According to ML-DFT (r2SCAN), U2AlS [Cmcm] has a shear modulus of 43.9 GPa.
According to ML-r2SCAN+rVV10, Li12La3AlTe12 [Cm, monoclinic] has a shear modulus of 15.1 GPa.